ML estimates (not simulated directly):

La6Ge2In3Te in C2/m, No. 12
functional: ML-r2SCAN+rVV10
ρλ along the worst axis: 53 ×10⁻¹⁶ Ω m²

La6Y2Mn9Bi16Pt3 in I4mm
functional: ML-r2SCAN+rVV10
ρλ along the worst axis: 156 ×10⁻¹⁶ Ω m²

SrCrCuAs2 in I-4m2, No. 119
functional: ML-r2SCAN
ρλ along the worst axis: 34.1 ×10⁻¹⁶ Ω m²

Cr6Ga8Pt4W in P1, No. 1
functional: ML-r2SCAN
ρλ along the worst axis: 60 ×10⁻¹⁶ Ω m²

SrIrAl2 in Cmcm, No. 63
functional: ML-r2SCAN
ρλ along the worst axis: 43.9 ×10⁻¹⁶ Ω m²

Ti3V4C7 in R3, No. 146
functional: ML-r2SCAN
ρλ along the worst axis: 16.2 ×10⁻¹⁶ Ω m²

La2RhIr3Ge4 in Cm, No. 8
functional: ML-r2SCAN
ρλ along the worst axis: 43.6 ×10⁻¹⁶ Ω m²

MnSn in Pm, No. 6
functional: ML-r2SCAN
ρλ along the worst axis: 38.7 ×10⁻¹⁶ Ω m²